Estimates from a network trained on simulations for possibly hypothetical materials (not first-principles results).

We ran ML-r2SCAN+U and HSE06 on Mg1 O6 Sn2 (Amm2, #38) and found that its static relative permittivity is 11.0. We ran ML-PBE0 on Ca1 O8 Pr4 Sr1 (Pmc2_1, #26) and found that its static relative permittivity is 25.5. When Cs7 Na1 Si8 (Pa-3, #205) is calculated with ML-DFT (r2SCAN), the static relative permittivity is 10.0. We ran ML-r2SCAN and r2SCAN+rVV10 on Ca3 Gd1 K1 Sb6 Th2 (P-3m1, #164) and found that its static relative permittivity is 21.4. We ran ML-r2SCAN and r2SCAN+rVV10 on Ag2 Ba1 S2 Se2 Zr1 (Cm, #8) and found that its static relative permittivity is 19.2. When LiSrGaO3 (Cc) is calculated with ML-DFT (r2SCAN), the static relative permittivity is 10.3. We ran ML-DFT (r2SCAN) on K2 S1 (Fm-3m, #225) and found that its static relative permittivity is 5.52. We ran ML-r2SCAN and r2SCAN+rVV10 on Ba2 Ga1 Lu1 Te5 (Cmc2_1, #36) and found that its static relative permittivity is 14.0. We ran ML-DFT (r2SCAN) on Be4 Cd1 S5 (P3m1, #156) and found that its static relative permittivity is 8.0. We ran ML-DFT (r2SCAN) on Ce1 O6 Pa1 Sr2 (I-4, #82) and found that its static relative permittivity is 22.4. When Ba1 Mg3 N4 Zr1 (Cm, #8) is calculated with ML-r2SCANh, the static relative permittivity is 17.3. We ran ML-DFT (r2SCAN) on Sn(PO4)F (Pnma) and found that its static relative permittivity is 6.48. We ran ML-r2SCAN and HSE06 on Ba1 Ca9 Fe1 N8 (Cm, #8) and found that its static relative permittivity is 17.0. When C9H16N3O2P (P2_1, #4) is calculated with ML-DFT (r2SCAN), the static relative permittivity is 3.74. When Ac1 Ag1 C2 O6 (C2/c, #15) is calculated with ML-DFT (r2SCAN), the static relative permittivity is 8.9. We ran ML-hybrid DFT (HSE06) on Mo2 O9 Sr3 (C2/c, #15) and found that its static relative permittivity is 49.1.